Estimates for ideal, clean interfaces

| compound | method | remark | work of separation [J/m²] |
|---|---|---|---|
| orthorhombic BaAg<sub>2</sub>(011)/tetragonal Nb<sub>3</sub>Si<sub>2</sub>(111) interface | surrogate r2SCAN+rVV10 | - | 1.79 |
| cubic Laves phase MgCu<sub>2</sub>(111)/hexagonal TaSi<sub>2</sub>(0001) interface | surrogate r2SCAN+rVV10 | - | 4.21 |
| orthorhombic Ru<sub>2</sub>Si(100)/orthorhombic MoO<sub>3</sub>(100) interface | surrogate r2SCAN+rVV10 | this method failed a lab check: work of separation | 1.84 |
| B2 TbZn(110)/chalcopyrite CuAlTe<sub>2</sub>(110) interface | surrogate r2SCAN+rVV10 | this method failed a lab check: work of separation | 1.52 |
| I-42m Cu2ZnGeSe4(001) on C2/m Al2O3(100) | surrogate r2SCAN+rVV10 | - | 0.43 |
| cubic SrPd<sub>2</sub>(111)/cubic SrF<sub>2</sub>(111) interface | surrogate r2SCAN+rVV10 | this method failed a lab check: work of separation | 0.52 |
| Fd-3m Ti2C(100) on Imm2 Cu2SnTe3(010) | surrogate r2SCAN+rVV10 | - | 2.13 |
| F-43m ScNiBi(110) on Imma Zn2SnO4(010) [spinel (110)] | surrogate r2SCAN+rVV10 | - | 2.61 |
| cubic TaC(100)/cubic ThN(100) interface | surrogate r2SCAN+rVV10 | - | 2.08 |
| hexagonal Tm(0001)/CsCl-type ErMg(111) interface | surrogate r2SCAN+rVV10 | - | 2.33 |
| trigonal Mg<sub>3</sub>Sb<sub>2</sub>(0001)/cubic NaF(100) interface | surrogate r2SCAN+rVV10 | - | 0.58 |
| hexagonal Ru(0001)/palmierite-type Ba<sub>3</sub>V<sub>2</sub>O<sub>8</sub>(0001) interface | surrogate r2SCAN+rVV10 | this method failed a lab check: work of separation | 0.47 |
| I-42d CuInSe2(101) on P21/c Ag2SiS3(10-1) | surrogate r2SCAN+rVV10 | - | 0.41 |
| 3C-Ag(110)/orthorhombic Cu<sub>2</sub>GeTe<sub>3</sub>(010) interface | surrogate r2SCAN+rVV10 | - | 1 |
| I4/mmm Sr3Ti2O7(001) on P-31m PbSb2O6(10-12) | surrogate r2SCAN+rVV10 | - | 1.26 |
| rhombohedral NaScO<sub>2</sub>(10-14)/tetragonal AgGaS<sub>2</sub>(110) interface | surrogate r2SCAN+rVV10 | - | 0.37 |
| hexagonal Ta<sub>2</sub>GaC(0001)/tetragonal Nd<sub>2</sub>O<sub>2</sub>Te(103) interface | surrogate r2SCAN+rVV10 | this method failed a lab check: work of separation | 1.97 |
| TiSi<sub>2</sub>(001) (Fddd)/hexagonal LaSeF(0001) interface | surrogate r2SCAN+rVV10 | this method failed a lab check: work of separation | 1.28 |
| cubic CoSi(110)/orthorhombic Ba<sub>5</sub>Sb<sub>4</sub>(201) interface | surrogate r2SCAN+rVV10 | this method failed a lab check: work of separation | 1.55 |
| NaCl-type NaI(110)/cubic FeSi(100) interface | surrogate r2SCAN+rVV10 | - | 0.75 |
| pyrite-type PdAs<sub>2</sub>(110)/tetragonal Ti<sub>5</sub>Se<sub>4</sub>(100) interface | surrogate r2SCAN+rVV10 | - | 1.09 |
| P-3m1 Sc2C(01-11) on I4/mmm HfH2(112) | surrogate r2SCAN+rVV10 | - | 2.57 |
| GdFeO3-type SrRuO<sub>3</sub>(010)/hexagonal AuSn(0001) interface | surrogate r2SCAN+rVV10 | - | 1.52 |
| Rh(001)/Zr-terminated Zr<sub>2</sub>SnC(0001) (211 MAX structure) | surrogate r2SCAN+rVV10 | this method has passed no lab check, and failed one on pairs that react | 5.55 |
| cubic LaTe(100)/tetragonal Nb<sub>3</sub>B<sub>2</sub>(110) interface | surrogate r2SCAN+rVV10 | - | 2.55 |
| face-centered cubic Pd(110)/hexagonal NbAu<sub>2</sub>(10-11) interface | surrogate r2SCAN+rVV10 | - | 3.85 |
| pyrite-type PdSb<sub>2</sub>(111)/cubic LaRh<sub>2</sub>(111) interface | surrogate r2SCAN+rVV10 | - | 3.01 |
| Fm-3m Cu(100) on P63/mmc ZrNi3(0001) | surrogate r2SCAN+rVV10 | - | 3.66 |
| Fd-3m Bi2Ir2O7(100) on I4/mmm In(110) | surrogate r2SCAN+rVV10 | - | 2.2 |
| cubic TmAu(111)/orthorhombic SrN<sub>6</sub>(113) interface | surrogate r2SCAN+rVV10 | this method failed a lab check: work of separation | 1.29 |
| cubic GaP(110)/M'-type GdTaO<sub>4</sub>(001) interface | surrogate r2SCAN+rVV10 | - | 0.7 |
| hexagonal TaB<sub>2</sub>(0001)/hexagonal CdS(10-10) interface | surrogate r2SCAN+rVV10 | this method failed a lab check: work of separation | 2.2 |